InS [P6$_{3}$/mmc, #194], fluorine incorporated on the sulfur sublattice | ML-r2SCAN+rVV10 with HSE06 band edges (remark: further charges may be stable) | charge-state transition level (1+/0) referenced to the VBM 1.28 eV
cuprite (Cu$_{2}$O), hydrogen interstitial | ML-DFT-r2SCAN (remark: further charges may be stable) | charge-state transition level (1+/0) referenced to the VBM 0.71 eV
MoSeO [P-6m2], O on Mo's site | ML-DFT-HSE06 (remark: further charges may be stable) | charge-state transition level (1+/0) referenced to the VBM 0.35 eV
Sr2Ir3O8 [C2/m], interstitial Ir | ML-r2SCAN with HSE06 band edges (remark: further charges may be stable) | charge-state transition level (1+/0) referenced to the VBM 0.98 eV
RbCu2VS4 [Ama2], S vacancy | ML-r2SCAN with HSE06 band edges (remark: further charges may be stable) | charge-state transition level (1+/0) referenced to the VBM 1.15 eV
SrY$_{2}$O$_{4}$ [Cmcm, #63], chromium incorporated on the yttrium sublattice | ML-DFT-HSE06 (remark: further charges may be stable) | charge-state transition level (1+/0) referenced to the VBM 1.54 eV
Ba$_{2}$Ti$_{3}$O$_{8}$ [C2/m, #12], hydrogen interstitial | ML-DFT-HSE06 (remark: further charges may be stable) | charge-state transition level (1+/0) referenced to the VBM 3.64 eV
AgCuHgSiSe4 [I-4], F on Se's site | ML-DD-RSH-CAM (remark: further charges may be stable) | charge-state transition level (1+/0) referenced to the VBM 1.14 eV
Bi$_{2}$O(SO$_{4}$)$_{2}$ [P-1, #2], oxygen vacancy | ML-r2SCAN with HSE06 band edges (remark: further charges may be stable) | charge-state transition level (1+/0) referenced to the VBM 2.08 eV
Cu$_{2}$CdSiSe$_{2}$S$_{2}$ [C2, #5], chromium incorporated on the silicon sublattice | ML-r2SCAN with HSE06 band edges (remark: further charges may be stable) | charge-state transition level (1+/0) referenced to the VBM 0.35 eV
ordered CuGa$_{0.5}$Al$_{0.5}$Se$_{2}$ [I-4, #82], gallium on the copper site | ML-DFT-HSE06 (remark: further charges may be stable) | charge-state transition level (1+/0) referenced to the VBM 1.21 eV
BaAlBO$_{4}$ [Cm, #8], potassium incorporated on the barium sublattice | ML-r2SCAN with HSE06 band edges (remark: further charges may be stable) | charge-state transition level (1+/0) referenced to the VBM 0.49 eV
ordered Zn$_{0.5}$Mg$_{0.5}$Se [I-42d, #122], vanadium incorporated on the zinc sublattice | ML-DFT-HSE06 (remark: further charges may be stable) | charge-state transition level (1+/0) referenced to the VBM 1.59 eV
LuNbO$_{4}$ [I4$_{1}$/a, #88], tungsten incorporated on the niobium sublattice | ML-DFT-HSE06 (remark: further charges may be stable) | charge-state transition level (1+/0) referenced to the VBM 3.95 eV
SrClF [P4/nmm, #129], lanthanum incorporated on the strontium sublattice | ML-DFT-HSE06 (remark: further charges may be stable) | charge-state transition level (1+/0) referenced to the VBM 6.87 eV
Rb$_{2}$LiNbS$_{4}$ [Fddd, #70], tungsten incorporated on the niobium sublattice | ML-DFT-HSE06 (remark: further charges may be stable) | charge-state transition level (1+/0) referenced to the VBM 2.13 eV
ordered LiTa$_{0.75}$Nb$_{0.25}$O$_{3}$ [R3, #146], manganese incorporated on the niobium sublattice | ML-r2SCAN with HSE06 band edges (remark: further charges may be stable) | charge-state transition level (1+/0) referenced to the VBM 1.38 eV
Tl$_{3}$NbSe$_{2}$S$_{2}$ [Cmm2, #35], hydrogen interstitial | ML-DFT-HSE06 (remark: further charges may be stable) | charge-state transition level (1+/0) referenced to the VBM 1.47 eV
Ag$_{3}$CrF$_{6}$ [R-3, #148], fluorine on the silver site | ML-DFT-HSE06 (remark: further charges may be stable) | charge-state transition level (1+/0) referenced to the VBM 0.62 eV
Ag$_{2}$BeGeSe$_{4}$ [I-4, #82], hafnium incorporated on the silver sublattice | ML-DFT-HSE06 (remark: further charges may be stable) | charge-state transition level (1+/0) referenced to the VBM 1.55 eV
ordered Mg$_{0.25}$Hg$_{0.25}$Cd$_{0.5}$S [I-42m, #121], lithium incorporated on the magnesium sublattice | ML-DFT-HSE06 (remark: further charges may be stable) | charge-state transition level (1+/0) referenced to the VBM 0.32 eV
Ca5Sn2P6 [Pbam], Nb on Sn's site | ML-DD-RSH-CAM (remark: further charges may be stable) | charge-state transition level (1+/0) referenced to the VBM 0.64 eV
Sr$_{2}$Bi$_{2}$O$_{5}$ [P2$_{1}$/m, #11], chlorine incorporated on the oxygen sublattice | ML-DFT-HSE06 (remark: further charges may be stable) | charge-state transition level (1+/0) referenced to the VBM 2.76 eV
In$_{3}$PO$_{4}$ [P6$_{3}$, #173], hydrogen interstitial | ML-r2SCAN with HSE06 band edges (remark: further charges may be stable) | charge-state transition level (1+/0) referenced to the VBM 0.58 eV
InGa3As4 [P-43m], Ti on Ga's site | ML-r2SCAN with HSE06 band edges (remark: further charges may be stable) | charge-state transition level (1+/0) referenced to the VBM 0.49 eV
K$_{4}$SiSe$_{2}$S$_{2}$ [P2$_{1}$2$_{1}$2, #18], fluorine incorporated on the selenium sublattice | ML-DFT-HSE06 (remark: further charges may be stable) | charge-state transition level (1+/0) referenced to the VBM 2.27 eV
ZnGeAs [C2, #5], silicon incorporated on the arsenic sublattice | ML-DFT-HSE06 (remark: further charges may be stable) | charge-state transition level (1+/0) referenced to the VBM 0.01 eV
HfSnO$_{3}$ [P-31m, #162], oxygen vacancy | ML-DFT-HSE06 (remark: further charges may be stable) | charge-state transition level (1+/0) referenced to the VBM 1.33 eV
CuZn$_{2}$InS$_{4}$ [I-42m, #121], aluminum incorporated on the zinc sublattice | ML-DFT-HSE06 (remark: further charges may be stable) | charge-state transition level (1+/0) referenced to the VBM 2.02 eV
Na$_{14}$Cd$_{2}$O$_{9}$ [P-3, #147], indium incorporated on the cadmium sublattice | ML-r2SCAN with HSE06 band edges (remark: further charges may be stable) | charge-state transition level (1+/0) referenced to the VBM 2.81 eV
Cu$_{3}$VSe$_{4}$ [P-43m, #215], copper on the vanadium site | ML-r2SCAN with HSE06 band edges (remark: further charges may be stable) | charge-state transition level (1+/0) referenced to the VBM 0.28 eV